* MgCoIn<sub>2</sub> [Imm2]: ML-r2SCAN shear modulus 32.5 GPa
* Na<sub>5</sub>HgAs<sub>4</sub>Au<sub>3</sub> [C2/c]: ML-r²SCAN+rVV10 shear modulus 16.8 GPa